Predictions of a model fitted to DFT for possibly hypothetical materials (not calculations).

an ML model of a learned potential gives Ti₀.₄₉Si₀.₄₂Y₀.₀₉O₁.₄₂₂N₀.₃₅₅ glass a density of 3.60 g/cm^3.

ML-r2SCAN gives triclinic AlRh₃O₆ (P1) a shear elastic modulus of 111 GPa.

ML-r2SCAN+U, with HSE06's ε∞ gives RbNa2VO4 (Aem2) a static dielectric constant κ of 6.7.

ML-r2SCAN predicts that the (102) surface of Hg4BeTe5 (I-4) has a VBM depth below vacuum of 5.18 eV.

ML-r2SCAN with HSE06 band edges gives a Mg atom occupying an In lattice site (Mg_In) in tetragonal Ba₃In₂O₆ (I4/mmm) (optimal growth conditions for forming the defect) (remark: further charges may be stable) a defect formation energy E^f for a mid-gap Fermi level of 0.55 eV.

ML-HSE06 gives orthorhombic Ca₄SiSe₂ (Pnma) an estimated E_gap of 0.78 eV.

ML-r2SCAN+rVV10 with HSE06 band edges gives a H interstitial defect (Hᵢ) in hexagonal CaAs (P6̄2m) (optimal growth conditions for forming the defect) (remark: further charges may be stable) a defect formation energy E^f for a mid-gap Fermi level of 0.74 eV.

ML-r2SCAN predicts that the (130) surface of HfTi2Ge (Cmcm) has a vacuum work function of 4.06 eV.